About these data: all values are estimated by a machine-learned model of the named method and are neither calculated nor measured. Some random noise has been added.

[ML-predicted r²SCAN+rVV10] The separation energy per unit area (after relaxation, impurity kept on the side that minimizes the energy) for a film of titanium nitride (001) on niobium pentoxide (111) (B-type pentoxide structure) with 11.9 atoms of B per square nanometre at the interface (remark: this method failed a lab check: a work of adhesion's change between two substrates) is 1.2 J/m^2.
In this work, the relaxed work of separation for the ruthenium(0001)-on-tantalum nitride (11-20) (ε-TaN structure) interface carrying C impurities at 1.2e15 cm⁻² (remark: not checked against measurements) at the ML-predicted DFT (r2SCAN) level is 1.61 J/m^2.
System: the interface between titanium aluminide (101) and calcium zirconate (001) (orthorhombic perovskite structure) containing O at a coverage of 0.36 ML (remark: not checked against measurements); functional: ML-predicted DFT (r2SCAN); relaxed separation work (lower of the values for leaving the impurity on the film or on the substrate): 1.2 J/m^2.
Result for scandium phosphate (100) (zircon structure) covered first with Cl at a dose of 1.1e15 cm^-2 and then with rhodium(001) (remark: not checked against measurements), ML-predicted DFT (r2SCAN) level, work of separation: about 0.1 J/m^2.
For the copper(111)/palladium silicide (10-11) (Fe2P structure) junction incorporating 5.9 atoms/nm² of O (remark: this method has passed no lab check, and failed one on pairs that react), the work of adhesion (energy per area to part the interface into relaxed surfaces, leaving the impurity where the energy is lower) expected from ML-predicted r²SCAN+rVV10 is 2.0 J/m^2.
Method: ML-predicted r²SCAN+rVV10; property: film-substrate work of separation (including relaxation, with the impurity remaining on the surface where it is more stable); structure: niobium(110) on hafnium monosilicide (210) (FeB structure) with 5.7e14 atoms/cm² of P between them (remark: this method has passed no lab check, and failed one on pairs that react); value: 2.5 J/m^2.
The ML-predicted DFT (r2SCAN) result for the work of separation (relaxed separated slabs minus the joined interface, per unit area, with the impurity on its preferred side) of a layer of palladium(001) on a substrate of yttrium oxyfluoride (0001) (rhombohedral oxyfluoride structure) with S at a dose of 8.9e14 cm^-2 sandwiched between them (remark: not checked against measurements) is 0.3 J/m^2.
Q: What is the ML-predicted DFT (r2SCAN) interfacial work of separation (both surfaces relaxed, impurity retained by the one that binds it more strongly) for a film of gallium(010) on WSi-terminated pentatungsten trisilicide (110) (W5Si3 structure) with 8.0 atoms/nm² of S at the interface (remark: not checked against measurements)? A: about 0.5 J/m^2.
We consider the copper(111)/MoSi-terminated trimolybdenum silicide (001) (A15 structure) interface with 7.4e14 atoms/cm² of B (remark: this method has passed no lab check, and failed one on pairs that react), for which the ML-predicted r²SCAN+rVV10 relaxed separation work is 3.65 J/m^2.
For the nickel monoaluminide (110)/pentatitanium trisilicide (10-10) (Mn5Si3 structure) boundary decorated with N impurities at 1.2e15 cm⁻² (remark: not checked against measurements), the ML-predicted DFT (r2SCAN) film-substrate work of separation (including relaxation, with the impurity remaining on the surface where it is more stable) is 1.56 J/m^2.
Entry for gold(001) on yttrium orthosilicate (-111) (X2 oxyorthosilicate structure) with N at a dose of 7.9e14 cm^-2 trapped beneath the film (remark: this method failed a lab check: a work of adhesion's change between two substrates): ML-predicted r²SCAN+rVV10 work of separation (relaxed separated slabs minus the joined interface, per unit area, with the impurity on its preferred side) = 0.4 J/m^2.
For the work of separation (relaxed, with the impurity staying on whichever surface gives the lower energy) for the tungsten(110)/PtCoO2(11-20) (delafossite structure) interface with 1.3e15 N atoms per square centimetre (remark: not checked against measurements), the ML-predicted DFT (r2SCAN) value is 1.2 J/m^2.
In this work, the relaxed film-substrate work of separation for the copper(111)/tin dioxide (101) (rutile structure) stack with an amount of O equivalent to 1/4 ML between the layers (remark: this method failed a lab check: a work of adhesion's change between two substrates) at the ML-predicted r²SCAN+rVV10 level is 2.0 J/m^2.
According to ML-predicted r²SCAN+rVV10, the relaxed work of separation (impurity left on the energetically preferred surface) for an overlayer of rhenium(0001) on Hf-terminated strontium hafnate (010) (orthorhombic perovskite structure) with 3/4 ML of N at the buried interface (remark: this method failed a lab check: a work of adhesion's change between two substrates) equals 1.2 J/m^2.
